Estimated by a model fitted to DFT

At the ML-predicted HSE level, Cl on S's site next to I on S's site in 2H-WS2 (P63/mmc) (remark: shallow levels aren't counted) shows a (2+/1+) charge transition level above the VBM of 0.74 eV.
At the ML-HSE level, Ni at an interstitial site complexed with a Sn-for-Sc substitution in cubic Sc$_{2}$O$_{3}$ (Ia$\bar{3}$) (remark: shallow levels aren't counted) shows a (3+/2+) charge transition level above the VBM of 1.95 eV.
At the ML-estimated r²SCAN level, $\mathrm{Pd_{i}}$ migration in polar orthorhombic HfO$_{2}$ (Pca2$_{1}$) (charge state 0) shows a migration barrier of 1.2 eV.
At the ML-r²SCAN level, $\mathrm{Ag_{i}}$ migration in zircon-type HfSiO$_{4}$ (I4$_{1}$/amd) (charge state -1) shows a migration barrier of 0.19 eV.
At the estimated HSE level, N at an interstitial site complexed with a Ge-for-Ga substitution in beta-Ga$_{2}$O$_{3}$ shows a pairing energy for $\mathrm{Ge_{Ga}}^{1+}$ + $\mathrm{N_{i}}^{2+}$ → ($\mathrm{Ge_{Ga}}$-$\mathrm{N_{i}}$)$^{3+}$ (positive means attraction) of -0.93 eV.
At the estimated HSE level, Y-vacancy-assisted migration of Y-site Ti in rhombohedral YOF (R$\bar{3}$m) (charge state -2) shows a migration barrier of 3.1 eV.
According to surrogate HSE, H at an interstitial site complexed with Cu at an interstitial site in zinc-blende GaAs has a pairing energy for n-type limit, E$_{F}$ = E$_{c}$ (positive means attraction) of 0.96 eV.
According to estimated HSE, N at an interstitial site complexed with F at an interstitial site in cubic In$_{2}$O$_{3}$ has a pairing energy for $\mathrm{F_{i}}^{1-}$ + $\mathrm{N_{i}}^{1+}$ → ($\mathrm{F_{i}}$-$\mathrm{N_{i}}$)$^{0}$ (positive means attraction) of 0.84 eV.
According to surrogate r²SCAN, $\mathrm{P_{i}}$ migration in β-Si$_{3}$N$_{4}$ (P6$_{3}$/m) (charge state 0) has a migration barrier of 0.56 eV.
At the estimated HSE level, Cu at an interstitial site complexed with a Cl-for-C substitution in 3C-SiC (F$\bar{4}$3m) (remark: shallow levels aren't counted) shows a (1+/0) charge transition level below the CBM of 0.13 eV.
At the surrogate HSE level, a Zn-for-Ga substitution complexed with a Hf-for-Ga substitution in wurtzite GaN (P6$_{3}$mc) shows a pairing energy for p-type limit, E$_{F}$ = E$_{v}$ (positive means attraction) of 0.23 eV.
At the ML-predicted HSE level, a Si self-interstitial complexed with a substitutional Pt atom in Si-I shows a pairing energy for neutral pair from neutral constituents (positive means attraction) of 2.51 eV.
At the ML-HSE level, Mn at an interstitial site complexed with Zn on the O site in zincite (ZnO) (remark: shallow levels aren't counted) shows a (6+/5+) charge transition level above the VBM of 0.27 eV.
At the surrogate HSE level, a Ge-for-Ti substitution complexed with a Fe-for-Ti substitution in rutile TiO$_{2}$ (P4$_{2}$/mnm) (remark: shallow levels aren't counted) shows a (1-/2-) charge transition level above the VBM of 3.12 eV.
According to ML-predicted HSE, N at an interstitial site complexed with a substitutional As atom in cubic diamond (C) (remark: shallow levels aren't counted) has a (2+/1+) charge transition level below the CBM of 4.85 eV.
According to surrogate HSE, an In-for-Hf substitution complexed with a C-for-O substitution in ordered Hf$_{0.5}$Zr$_{0.5}$O$_{2}$ (Pc) (modeled as an ordered alloy) has a pairing energy for $\mathrm{C_{O}}^{6+}$ + $\mathrm{In_{Hf}}^{1-}$ → ($\mathrm{C_{O}}$-$\mathrm{In_{Hf}}$)$^{5+}$ (positive means attraction) of 1.65 eV.
According to ML-HSE, Cd on Al's site next to Te on As's site in zinc-blende AlAs (F-43m) has a pairing energy for $\mathrm{Cd_{Al}}^{1-}$ + $\mathrm{Te_{As}}^{1+}$ → ($\mathrm{Cd_{Al}}$-$\mathrm{Te_{As}}$)$^{0}$ (positive means attraction) of 0.53 eV.
At the ML-estimated r²SCAN level, $\mathrm{I_{i}}$ migration in monoclinic ZrO$_{2}$ (P2$_{1}$/c) (charge state -1) shows a migration barrier of 1.74 eV.
According to surrogate HSE, Be at an interstitial site complexed with a single vacancy in diamond-cubic Ge (Fd$\bar{3}$m) has a pairing energy for neutral pair from neutral constituents (positive means attraction) of 2.59 eV.
According to ML-HSE, a Mg-for-Al substitution complexed with a Fe-for-Al substitution in alpha-Al$_{2}$O$_{3}$ has a pairing energy for $\mathrm{Fe_{Al}}^{1+}$ + $\mathrm{Mg_{Al}}^{0}$ → ($\mathrm{Fe_{Al}}$-$\mathrm{Mg_{Al}}$)$^{1+}$ (positive means attraction) of 0.85 eV.
At the ML-estimated HSE level, a Ba-for-Al substitution complexed with an Ag-for-Al substitution in wurtzite AlN shows a pairing energy for $\mathrm{Ag_{Al}}^{1+}$ + $\mathrm{Ba_{Al}}^{1+}$ → ($\mathrm{Ag_{Al}}$-$\mathrm{Ba_{Al}}$)$^{2+}$ (positive means attraction) of 0.55 eV.
At the estimated HSE level, H at an interstitial site complexed with H at an interstitial site in rock-salt MgO (remark: shallow levels aren't counted) shows a (2+/0) charge transition level above the VBM of 3.77 eV.
At the ML-estimated HSE level, a Nb-for-Si substitution complexed with a F-for-O substitution in α-quartz SiO$_{2}$ shows a pairing energy for $\mathrm{F_{O}}^{1-}$ + $\mathrm{Nb_{Si}}^{1-}$ → ($\mathrm{F_{O}}$-$\mathrm{Nb_{Si}}$)$^{2-}$ (positive means attraction) of 0.42 eV.
According to ML-predicted HSE, N on O's site next to Sn on Ge's site in alpha-quartz GeO2 (P3121) has a pairing energy for $\mathrm{N_{O}}^{0}$ + $\mathrm{Sn_{Ge}}^{0}$ → ($\mathrm{N_{O}}$-$\mathrm{Sn_{Ge}}$)$^{0}$ (positive means attraction) of 0.06 eV.
According to ML-estimated HSE, Ga-vacancy-assisted migration of Ga-site Ti in zinc-blende GaSb (F$\bar{4}$3m) (charge state +2) has a migration barrier of 1.8 eV.
At the ML-r²SCAN level, interstitial vanadium diffusion in zinc-blende CdTe (F$\bar{4}$3m) (charge state +1) shows a migration barrier of 0.59 eV.
At the ML-predicted r²SCAN level, $\mathrm{Ru_{i}}$ migration in zinc-blende GaP (F$\bar{4}$3m) (charge state +2) shows a migration barrier of 1.29 eV.
According to estimated HSE, Nb on Sn's site next to interstitial N in rutile SnO2 (P42/mnm) (remark: shallow levels aren't counted) has a (1+/0) charge transition level above the VBM of 1.71 eV.
At the ML-predicted HSE level, Li at an interstitial site complexed with Co at an interstitial site in zinc-blende Si$_{0.5}$Ge$_{0.5}$ (modeled as an ordered alloy) shows a pairing energy for E$_{F}$ = E$_{v}$ + E$_{g}$/2 (positive means attraction) of -0.17 eV.
According to ML-predicted HSE, a F self-interstitial complexed with a Mn-for-Ca substitution in fluorite CaF$_{2}$ (remark: shallow levels aren't counted) has a (0/1-) charge transition level above the VBM of 4.19 eV.
According to ML-HSE, H at an interstitial site complexed with Co at an interstitial site in hexagonal La$_{2}$O$_{3}$ has a pairing energy for $\mathrm{Co_{i}}^{0}$ + $\mathrm{H_{i}}^{1-}$ → ($\mathrm{Co_{i}}$-$\mathrm{H_{i}}$)$^{1-}$ (positive means attraction) of 0.24 eV.
At the surrogate HSE level, Cl on O's site next to Si on Al's site in rhombohedral LaAlO3 (R-3c) shows a pairing energy for n-type limit, E$_{F}$ = E$_{c}$ (positive means attraction) of -0.08 eV.